Properties predicted by machine learning for materials that may not exist (not simulated directly)

[ML-r2SCAN] hexagonal IrPt₃SnTaY₃ [P6̄]: T_Debye = 247 K